ML estimates for real and hypothetical materials (not simulated directly)

In0.5Al0.5As0.8125P0.1875/aluminum phosphide heterostructure, (001) orientation, at the in-plane lattice constant of InAs0.3125P0.6875 / ML-HSE06 + SOC (remark: this method failed a lab check) / conduction band step from the first layer to the second layer: -0.3 eV
Al0.5Ga0.5As0.25Sb0.75/GaSb on GaSb(001) / ML-HSE06 + SOC (remark: this method failed a lab check) / conduction band step from the first layer to the second layer: -0.2 eV
In0.5Al0.5As/In0.375Al0.625As0.375Sb0.625 heterostructure, (110) orientation, at the in-plane lattice constant of InAs0.3125Sb0.6875 / ML-HSE06 + SOC (remark: this method failed a lab check) / conduction band step from the first layer to the second layer: 0.6 eV
In0.4375Ga0.5625P/Hg0.4375Zn0.25Mg0.3125S0.6875Te0.3125 on GaAs(001) / ML-HSE06 + SOC (remark: this method failed a lab check) / conduction band step from the first layer to the second layer: -0.7 eV
InAs0.8125P0.1875/Al0.875Ga0.125Sb heterostructure, (001) orientation, at the in-plane lattice constant of GaSb / ML-HSE06 + SOC (remark: this method failed a lab check) / conduction band step from the first layer to the second layer: 1.3 eV
In0.75Ga0.25As/In0.125Al0.875P0.875Sb0.125 heterostructure, (001) orientation, at the in-plane lattice constant of GaAs / ML-HSE06 + SOC (remark: this method failed a lab check) / conduction band step from the first layer to the second layer: 0.5 eV
aluminum arsenide/Al0.4375Ga0.5625As0.9375Sb0.0625 heterostructure, (001) orientation, at the in-plane lattice constant of InP / ML-HSE06 + SOC (remark: this method failed a lab check) / conduction band step from the first layer to the second layer: 0.0 eV
Hg0.6875Zn0.1875Mg0.125S0.0625Te0.9375/Hg0.375Cd0.625S0.25Te0.75 heterostructure, (001) orientation, at the in-plane lattice constant of CdTe / ML-HSE06 + SOC (remark: this method failed a lab check) / conduction band step from the first layer to the second layer: 0.0 eV
cadmium selenide/Zn0.375Mg0.625Te heterostructure, (110) orientation, at the in-plane lattice constant of Zn0.4375Cd0.5625Te / ML-HSE06 + SOC (remark: this method failed a lab check) / conduction band step from the first layer to the second layer: 1.6 eV
In0.3125Al0.6875As0.3125P0.6875/Al0.25Ga0.75As0.75Sb0.25 heterostructure, (001) orientation, at the in-plane lattice constant of GaAs0.75Sb0.25 / ML-HSE06 + SOC (remark: this method failed a lab check) / conduction band step from the first layer to the second layer: 0.1 eV
In0.875Al0.125P/Al0.5Ga0.5P heterostructure, (001) orientation, at the in-plane lattice constant of AlP0.75Sb0.25 / ML-HSE06 + SOC (remark: this method failed a lab check) / conduction band step from the first layer to the second layer: -0.1 eV
In0.25Ga0.75As0.1875Sb0.8125/CdS0.6875Te0.3125 heterostructure, (110) orientation, at the in-plane lattice constant of InP / ML-HSE06 + SOC (remark: this method failed a lab check) / conduction band step from the first layer to the second layer: -0.4 eV
In0.875Al0.125P/Hg0.5Mg0.5S0.875Te0.125 on GaAs(001) / ML-HSE06 + SOC (remark: this method failed a lab check) / conduction band step from the first layer to the second layer: -0.6 eV
Cd0.1875Mg0.8125S/In0.5Al0.1875Ga0.3125As heterostructure, (001) orientation, at the in-plane lattice constant of InSb / ML-HSE06 + SOC (remark: this method failed a lab check) / conduction band step from the first layer to the second layer: -0.8 eV
magnesium oxide/Al0.5625Ga0.4375N heterostructure, (0001) orientation, at the in-plane lattice constant of ZnO / ML-HSE06 + SOC (remark: this method failed a lab check) / conduction band step from the first layer to the second layer: -0.4 eV
In0.8125Ga0.1875P/Al0.5625Ga0.4375P heterostructure, (001) orientation, at the in-plane lattice constant of InP / ML-HSE06 + SOC (remark: this method failed a lab check) / conduction band step from the first layer to the second layer: 0.0 eV
indium phosphide/In0.5Ga0.5As0.9375Sb0.0625 heterostructure, (001) orientation, at the in-plane lattice constant of InP / ML-HSE06 + SOC (remark: this method failed a lab check) / conduction band step from the first layer to the second layer: -0.3 eV
In0.9375Ga0.0625As0.9375Sb0.0625/AlAs0.25Sb0.75 heterostructure, (001) orientation, at the in-plane lattice constant of AlAs / ML-HSE06 + SOC (remark: this method failed a lab check) / conduction band step from the first layer to the second layer: 0.7 eV
AlAs/In0.3125Ga0.6875As0.5625P0.4375 on Ge(110) / ML-HSE06 + SOC (remark: this method failed a lab check) / conduction band step from the first layer to the second layer: -0.1 eV
In0.6875Al0.3125As0.75Sb0.25/In0.625Ga0.375As0.8125Sb0.1875 on AlAs0.375Sb0.625(001) / ML-HSE06 + SOC (remark: this method failed a lab check) / conduction band step from the first layer to the second layer: -0.4 eV
In0.9375Al0.0625As0.875Sb0.125/In0.375Al0.625As0.625Sb0.375 heterostructure, (001) orientation, at the in-plane lattice constant of In0.5Al0.5Sb / ML-HSE06 + SOC (remark: this method failed a lab check) / conduction band step from the first layer to the second layer: 0.8 eV
Al0.75Ga0.25As0.875P0.125/GaAs0.3125P0.6875 heterostructure, (001) orientation, at the in-plane lattice constant of InP / ML-HSE06 + SOC (remark: this method failed a lab check) / conduction band step from the first layer to the second layer: -0.2 eV
cadmium selenide/In0.375Al0.625As0.75Sb0.25 heterostructure, (001) orientation, at the in-plane lattice constant of InP / ML-HSE06 + SOC (remark: this method failed a lab check) / conduction band step from the first layer to the second layer: 0.9 eV
Si0.0625Ge0.84375Sn0.09375/Al0.5Ga0.5As0.5P0.4375Sb0.0625 on GaAs(001) / ML-HSE06 + SOC (remark: this method failed a lab check) / conduction band step from the first layer to the second layer: 0.1 eV
indium arsenide/zinc selenide heterostructure, (001) orientation, at the in-plane lattice constant of GaAs / ML-HSE06 + SOC (remark: this method failed a lab check) / conduction band step from the first layer to the second layer: 0.8 eV
Al0.75Ga0.25As0.625Sb0.375/InAs on GaSb(001) / ML-HSE06 + SOC (remark: this method failed a lab check) / conduction band step from the first layer to the second layer: -1.0 eV
GaAs0.4375Sb0.5625/MgS0.3125Se0.4375Te0.25 heterostructure, (110) orientation, at the in-plane lattice constant of GaAs / ML-HSE06 + SOC (remark: this method failed a lab check) / conduction band step from the first layer to the second layer: 0.2 eV
CdS0.375Se0.625/In0.3125Al0.6875Sb heterostructure, (001) orientation, at the in-plane lattice constant of In0.25Al0.75Sb / ML-HSE06 + SOC (remark: this method failed a lab check) / conduction band step from the first layer to the second layer: 1.2 eV
Al0.1875Ga0.8125Sb/Zn0.3125Cd0.25Mg0.4375Se heterostructure, (110) orientation, at the in-plane lattice constant of InAs / ML-HSE06 + SOC (remark: this method failed a lab check) / conduction band step from the first layer to the second layer: -0.5 eV
Ge0.90625Sn0.09375/indium phosphide heterostructure, (001) orientation, at the in-plane lattice constant of InP / ML-HSE06 + SOC (remark: this method failed a lab check) / conduction band step from the first layer to the second layer: 0.3 eV
In0.8125Al0.1875As/In0.125Al0.625Ga0.25As0.5Sb0.5 heterostructure, (110) orientation, at the in-plane lattice constant of InP / ML-HSE06 + SOC (remark: this method failed a lab check) / conduction band step from the first layer to the second layer: 0.8 eV
AlAs0.1875P0.8125/Al0.125Ga0.875As heterostructure, (110) orientation, at the in-plane lattice constant of InP / ML-HSE06 + SOC (remark: this method failed a lab check) / conduction band step from the first layer to the second layer: -0.2 eV